At the ML-r2SCAN level, scandium palladium silicide (Sc₂Pd₃Si) (P6₃/mmc, no. 194) shows a predicted band gap of 0.0 eV.